# Properties predicted by machine learning for possibly hypothetical materials

According to ML-r²SCAN+U, Rb₂MoOCl₅ (I4mm) has an electron effective mass of 6.2 m0.
According to ML-r²SCAN+rVV10, Li3Tl8AgH24I4 (C2/m) has an electron effective mass of 0.51 m0.
At the ML-r²SCAN level, BiLiMnN₃ (P2₁2₁2₁) shows an electron effective mass of 1.32 m0.
According to ML-r²SCAN, CaMnH₉ (P6₃/mmc) has an electron effective mass of 1.07 m0.
According to ML-r²SCAN+rVV10, Ac₂GaN₃ (Cmcm) has an electron effective mass of 0.39 m0.
According to ML-r²SCAN+rVV10, LiLa₂BiBr₄O₂ (P1) has an electron effective mass of 1.21 m0.
According to ML-r²SCAN+rVV10, double perovskite Cs₂NaYCl₆ has an electron effective mass of 2.03 m0.
At the ML-r²SCAN+rVV10 level, K3Rb4NaZr4Br24 (Cc) shows an electron effective mass of 7.2 m0.
According to ML-r²SCAN+rVV10, C₆H₈N₂O (P2₁/c) has an electron effective mass of 4.3 m0.
At the ML-r²SCAN level, Li₃AlGeO₅ (Pna2₁) shows an electron effective mass of 0.53 m0.
According to ML-r²SCAN+rVV10, Y₇C₂NI₁₂ (P-1) has an electron effective mass of 2.26 m0.
At the ML-r²SCAN level, Sr₃TaN₃ (P6₃/m) shows an electron effective mass of 1.49 m0.